Surrogate-model predictions

alpha-Al2O3 (space group R-3c), Al on O's site next to Li on Al's site | estimated HSE06 hybrid DFT | binding energy (positive if they attract) (Al_O(+5) + Li_Al(-2) → Al_O–Li_Al(+3)): 5.08 eV
AlN, beryllium-phosphorus pair (Be_{Al}–P_{N}) | estimated HSE06 hybrid DFT | binding energy (positive if they attract) (Be_Al(-1) + P_N(0) → Be_Al–P_N(-1)): 0.53 eV
HfO2 (space group Pca21), Se migration by the vacancy mechanism, polar orthorhombic, on O's site, paired with a vacancy of O, charge +2 | ML-HSE06 hybrid DFT | migration barrier: 1.95 eV
β-Ga2O3 (space group C2/m), Ag on Ga's site next to La on Ga's site | ML-HSE06 hybrid DFT | binding energy (positive if they attract) (Ag_Ga(+1) + La_Ga(0) → Ag_Ga–La_Ga(+1)): 0.37 eV
MgO (space group Fm-3m), interstitial C next to interstitial Na | estimated HSE06 hybrid DFT | binding energy (positive if they attract) (Fermi level at mid-gap): 0.14 eV
GaN, indium-vacancy pair (In_{Ga}–Vac_{Ga}) | estimated HSE06 hybrid DFT (remark: shallow levels aren't counted) | transition level above valence band (-2/-3): 2.25 eV
zircon (ZrSiO₄), lanthanum-niobium pair (La_{Zr}–Nb_{Zr}) | ML-estimated HSE06 hybrid DFT | binding energy (positive if they attract) (La_Zr(-1) + Nb_Zr(0) → La_Zr–Nb_Zr(-1)): 0.09 eV
ZnO, lithium-lithium pair (Liᵢ–Liᵢ) | ML-predicted HSE06 hybrid DFT | binding energy (positive if they attract) (between neutral defects): -0.32 eV
zircon-type HfSiO₄, Tiᵢ migration, 3+ charge state | surrogate r2SCAN meta-GGA | migration barrier: 0.64 eV
bixbyite In2O3 (space group Ia-3), Y on In's site next to a vacancy of In | estimated HSE06 hybrid DFT | binding energy (positive if they attract) (Y_In(0) + v_In(+1) → Y_In–v_In(+1)): 0.35 eV
2H-WS₂ (space group P6₃/mmc), oxygen-titanium pair (O_{S}–Ti_{W}) | surrogate HSE06 hybrid DFT | binding energy (positive if they attract) (O_S(0) + Ti_W(-2) → O_S–Ti_W(-2)): 0.29 eV
m-ZrO₂, scandium-manganese pair (Sc_{Zr}–Mnᵢ) | estimated HSE06 hybrid DFT | binding energy (positive if they attract) (Sc_Zr(-1) + Mn_i(+1) → Sc_Zr–Mn_i(0)): 0.53 eV
garnet Y₃Al₅O₁₂, Asᵢ migration, 5+ charge state | surrogate r2SCAN meta-GGA | migration barrier: 1.68 eV
α-CaF₂, chlorine-hydrogen pair (Clᵢ–Hᵢ) | surrogate HSE06 hybrid DFT | binding energy (positive if they attract) (Cl_i(0) + H_i(+1) → Cl_i–H_i(+1)): 0.53 eV
rhombohedral LaAlO3 (space group R-3c), N on O's site next to Re on Al's site | ML-estimated HSE06 hybrid DFT (remark: shallow levels aren't counted) | transition level above valence band (+7/+3): 0.61 eV
C (space group Fd3̄m), arsenic-lithium pair (As_{C}–Liᵢ) | surrogate HSE06 hybrid DFT | binding energy (positive if they attract) (Fermi level at the valence band's top): -1 eV
ordered Hf₀.₅Zr₀.₅O₂ (space group Pc), zinc-oxygen pair (Zn_{Hf}–Oᵢ), alloy in an ordered configuration | ML-HSE06 hybrid DFT | binding energy (positive if they attract) (Zn_Hf(0) + O_i(+2) → Zn_Hf–O_i(+2)): 1.44 eV
rhombohedral YOF, Hfᵢ migration, 1+ charge state | surrogate r2SCAN meta-GGA | migration barrier: 1.87 eV
3C-SiC, chlorine-zinc pair (Cl_{C}–Zn_{C}) | ML-estimated HSE06 hybrid DFT (remark: shallow levels aren't counted) | transition level above valence band (+1/0): 2.05 eV
GaSb, Auᵢ migration, 1+ charge state | surrogate HSE06 hybrid DFT | migration barrier: 0.32 eV
InP, iron-oxygen pair (Feᵢ–Oᵢ) | ML-HSE06 hybrid DFT | binding energy (positive if they attract) (Fe_i(+1) + O_i(0) → Fe_i–O_i(+1)): 0.34 eV
rutile GeO₂, gallium-fluorine pair (Ga_{Ge}–Fᵢ) | ML-HSE06 hybrid DFT (remark: shallow levels aren't counted) | transition level above valence band (-1/-2): 1.61 eV
wurtzite BeO (space group P63mc), Sr on Be's site next to interstitial H | ML-HSE06 hybrid DFT (remark: shallow levels aren't counted) | transition level above valence band (+1/-1): 5.59 eV
bixbyite Sc₂O₃, Caᵢ migration, 2+ charge state | ML-r2SCAN meta-GGA | migration barrier: 1.83 eV
α-quartz SiO₂, calcium-phosphorus pair (Ca_{Si}–P_{Si}) | ML-estimated HSE06 hybrid DFT | binding energy (positive if they attract) (Ca_Si(+1) + P_Si(+1) → Ca_Si–P_Si(+2)): 0.4 eV
anatase TiO2 (space group I41/amd), Ba on Ti's site next to interstitial Be | ML-predicted HSE06 hybrid DFT (remark: shallow levels aren't counted) | transition level above valence band (+1/0): 1.4 eV
alpha-SnO, defect pair of a S atom occupying an O lattice site and a Re atom occupying a Sn lattice site | surrogate HSE06 hybrid DFT (remark: shallow levels aren't counted) | transition level above valence band (+3/+2): 0.18 eV
cubic BAs, molybdenum-niobium pair (Mo_{B}–Nb_{B}) | ML-estimated HSE06 hybrid DFT | binding energy (positive if they attract) (Mo_B(0) + Nb_B(+1) → Mo_B–Nb_B(+1)): 0.57 eV
orthorhombic Si₂N₂O, Gaᵢ migration, neutral charge state | ML-r2SCAN meta-GGA | migration barrier: 0.73 eV
zinc-blende GaAs (space group F-43m), Te on As's site next to interstitial vanadium (V, which isn't a vacancy) | ML-estimated HSE06 hybrid DFT (remark: shallow levels aren't counted) | transition level above valence band (+1/0): 1.26 eV
cubic Y₂O₃, fluorine-lithium pair (F_{O}–Liᵢ) | ML-predicted HSE06 hybrid DFT | binding energy (positive if they attract) (F_O(-1) + Li_i(+1) → F_O–Li_i(0)): 0.64 eV
ZnSe, Hfᵢ migration, 1+ charge state | ML-estimated r2SCAN meta-GGA | migration barrier: 1.46 eV